* orthorhombic Tc$_{2}$Rh (space group No. 63): ML-r2SCAN energy of formation -0.10 eV per atom
* amorphous Zr$_{84}$Y$_{16}$ (2.435 g/cm3): ML-r²SCAN+rVV10 (remark: a learned potential made the glass) Young's modulus 67 GPa
* orthorhombic In$_{3}$Sn$_{2}$Sb (space group No. 63): ML-r²SCAN+rVV10 predicted band gap 0.00 eV
* cubic TaO (space group No. 221): ML-r2SCAN resistivity at 300 K 19.6 μΩ cm
* hexagonal SrTaSe$_{3}$ (space group No. 194), (10$\bar{1}$7) surface: ML-r2SCAN surface energy 0.22 J/m²
* monoclinic Na$_{2}$B$_{12}$H$_{12}$ (space group No. 14): ML-r2SCAN mean electron mass 0.65 electron masses
* tetragonal Cs$_{2}$Hg$_{2}$Te$_{3}$ (space group No. 92): ML-r²SCAN+rVV10 predicted band gap 1.14 eV
* orthorhombic BaCa$_{2}$(CO$_{3}$)$_{2}$F$_{2}$ (space group No. 63), Ga$_\text{i}$ defect, at the allowed chemical potentials that minimize its formation energy: ML-r²SCAN with HSE06 band edges (remark: further charges may be stable) formation energy with Fermi level in mid gap 3.99 eV
* silver (111)/rhenium trioxide (110) (rhenium trioxide structure): ML-r²SCAN+rVV10 (remark: this method failed a lab check) work of separation 0.69 J/m²
* hexagonal W$_{2}$MoSe$_{6}$ (space group No. 187), Ni$_\text{W}$ defect: ML-r²SCAN+rVV10 with HSE06 band edges (remark: further charges may be stable) transition level above valence band (0/-1) 0.75 eV
* rhombohedral YAu$_{3}$Zn$_{9}$ (space group No. 155): ML-r2SCAN resistivity at 300 K 25.1 μΩ cm
* cubic Sr$_{4}$Hf$_{3}$TiO$_{12}$ (space group No. 229): ML-r²SCAN+rVV10 bulk modulus 178 GPa